# Values estimated by a neural network (not simulated directly)

YCl3 (yttrium chloride) in C2/m, #12 by ML-r2SCAN -> shear modulus of elasticity 4.46 GPa
TiPd2Pt9 in P21/m, #11 by ML-r2SCAN -> shear modulus of elasticity 76 GPa
Ba6SiSn2Pb9 in Cm, #8 by ML-r2SCAN -> shear modulus of elasticity 14.8 GPa
Li2HgBr4 in Cmmm by ML-r2SCAN+rVV10 -> shear modulus of elasticity 11.6 GPa
Al16C8SeS7 in I-4, #82 by ML-r2SCAN -> shear modulus of elasticity 74 GPa
Sc2Zr3Si4 in Pnma by ML-LDA -> shear modulus of elasticity 79 GPa
Ti6NbGa in Amm2, #38 by ML-r2SCAN -> shear modulus of elasticity 42.2 GPa
RbAmS2 in R-3m, #166 by ML-r2SCAN+rVV10 -> shear modulus of elasticity 24.8 GPa
Th2ScC2As in P63/mmc, #194 by ML-r2SCAN -> shear modulus of elasticity 61 GPa
SrBi2ZrO6 in R3, #146 by ML-r2SCAN -> shear modulus of elasticity 20.5 GPa
K2Mn(CO3)2 in R-3m, #166 by ML-r2SCAN -> shear modulus of elasticity 24.8 GPa
GaCo6Mo3Pd2 in P4/mmm, #123 by ML-r2SCAN -> shear modulus of elasticity 89 GPa
TiGa3SiGe in P6322 by ML-r2SCAN -> shear modulus of elasticity 64 GPa
La4BN5 in I4/m, #87 by ML-r2SCAN -> shear modulus of elasticity 62 GPa
Pt4Ge3Sb2Te3 in R3, #146 by ML-r2SCAN+rVV10 -> shear modulus of elasticity 74 GPa
CdSnSb2 in P-4m2, #115 by ML-r2SCAN+rVV10 -> shear modulus of elasticity 18.8 GPa
InAlCl4 in P-1 by ML-r2SCAN+rVV10 -> shear modulus of elasticity 5.3 GPa
LaAgTe2 in P3m1, #156 by ML-r2SCAN -> shear modulus of elasticity 12.1 GPa
MgNiRh2 in P4/mmm, #123 by ML-r2SCAN -> shear modulus of elasticity 80 GPa
BaRh2GaGe in P4/nmm, #129 by ML-r2SCAN -> shear modulus of elasticity 36.4 GPa
Y8Ho2Pd3Pt3 in P1 by ML-r2SCAN -> shear modulus of elasticity 22.3 GPa
ScIn2Cu in I4/mmm, #139 by ML-r2SCAN -> shear modulus of elasticity 41.9 GPa
SrMgIn2O5 in P21/m, #11 by ML-r2SCAN -> shear modulus of elasticity 63 GPa
NiPd2As4 in C2/m by ML-r2SCAN -> shear modulus of elasticity 44.8 GPa
HfZr5Si4 in Amm2, #38 by ML-r2SCAN -> shear modulus of elasticity 93 GPa
Ac2PdSiO6 in P21/c, #14 by ML-r2SCAN -> shear modulus of elasticity 56 GPa
Ti5Sn2C3 in R-3m, #166 by ML-r2SCAN+rVV10 -> shear modulus of elasticity 118 GPa
BaY9Al2S8 in P2/m, #10 by ML-PBEsol -> shear modulus of elasticity 45.3 GPa
Ba2P2Ni4Ir3 in C2/m, #12 by ML-r2SCAN -> shear modulus of elasticity 45.6 GPa
LiHfSbS4 in Imma, #74 by ML-r2SCAN -> shear modulus of elasticity 22.7 GPa
SnIrO4 in Cmmm by ML-r2SCAN -> shear modulus of elasticity 94 GPa
Ba2MgNiO6 in Fm-3m, #225 by ML-r2SCAN+U -> shear modulus of elasticity 72 GPa